Crystal & Symmetry & Case & Theory & Remark & Result \\
\hline
BiNi$_{2}$O$_{6}$Sn & R3, #146 & - & ML-r2SCAN+U+rVV10 & - & effective mass of a hole (m*$_{h}$) 5.4 m₀ \\
InSe(0001) (P6$_{3}$/mmc) deposited on SiTe$_{2}$(10$\bar{1}$0) & - & - & ML-r2SCAN+rVV10 & this method failed a lab check & work per unit area to separate the interface into two free surfaces 0.19 J/m^2 \\
NaY(CN2)2 & Pbcn & (310) surface & ML-BEEF-vdW, on RPBE's structures & - & ΔE_CO* (BEEF-vdW) -0.20 eV \\
Ag$_{5}$Sb$_{3}$ & Pnma, #62 & - & ML-r2SCAN+rVV10 & - & predicted band gap 0.00 eV \\
CaGe$_{4}$Lu$_{3}$Ni$_{13}$ & Cmmm, #65 & - & ML-r²SCAN & - & predicted band gap 0.00 eV \\
ZnAs$_{2}$O$_{4}$ in bilayer form & - & - & ML-r2SCAN+rVV10 & this method failed a lab check & energy per unit area required to separate the layers 0.353 J/m^2 \\
CaNbO$_{6}$Sb & P$\bar{3}$1c, #163 & - & ML-r²SCAN & - & effective mass of a hole (m*$_{h}$) 6.0 m₀ \\
amorphous Ga56La44 oxide & - & - & ML-r²SCAN & a learned potential made the glass & E$_{form}$ -2.86 eV per atom \\